Calculated results with some random noise added

At the approximate HSE06 level, the (Si_{Hf} + Si_{Hf}) complex in monoclinic HfO2 (P2_1/c, monoclinic) (remark: some electrons of Si_Hf–Si_Hf(-4) may be the host's own; Si_Hf–Si_Hf(-4) may not be converged) shows a transition level below conduction band (-2/-4) of 0.16 eV.